The (113) surface of intermetallic TaCuCo2 [P4/nmm, tetragonal] was studied in ML-RPBE, where its adsorption energy of Cl by RPBE equals -1.7 eV. The (111) surface of NbRh3B (niobium rhodium boride) [Pm-3m, cubic] was studied in ML-RPBE, where its adsorption energy of S by RPBE equals -2.1 eV. Within ML-r²SCAN, the (112) surface of MgHgS2 (magnesium mercury sulfide) [P-4m2, tetragonal] is found to have an adsorption energy of H2O by r2SCAN of -0.9 eV. The (40-1) surface of AsBiSb2 [Cm, monoclinic] was studied in an ML model of the study of adsorption in HSE06 (starting from r2SCAN's structures), where its adsorption energy of OH by HSE06 equals 0.5 eV. Within ML-r²SCAN, the (001) surface of Zr5VSb2 (zirconium vanadium antimonide) [I4/mcm, tetragonal] is found to have an adsorption energy of H by r2SCAN of -1.2 eV. Within ML-RPBE, the (311) surface of intermetallic Mo2Ru [Fd-3m, cubic] is found to have an adsorption energy of CO by RPBE of -2.0 eV. The (110) surface of Ta8NbMoW4 [Fm-3m] was studied in ML-BEEF-vdW, on RPBE's structures, where its adsorption energy of CO by BEEF-vdW equals -2.4 eV. Within ML-r²SCAN, the (111) surface of CsAlO2 [Fd-3m] is found to have an adsorption energy of OOH by r2SCAN of 2.4 eV. The (101) surface of Ca3Cu4Ge13H3Sr6 [P4mm, tetragonal] was studied in ML-RPBE, where its adsorption energy of CO by RPBE equals -0.6 eV. Within ML-BEEF-vdW, on RPBE's structures, the (111) surface of RhPt6Cu [P4/mmm] is found to have an adsorption energy of H by BEEF-vdW of -0.4 eV. The (100) surface of CaPd7As2 [I4/mmm] was studied in an ML model of the study of adsorption in HSE06+D4 (starting from r2SCAN's structures), where its adsorption energy of OH by HSE06+D4 equals -0.3 eV. The (100) surface of Br6Hg7P4 [P21/c, monoclinic] was studied in ML-RPBE, where its adsorption energy of CH3 by RPBE equals 1.3 eV.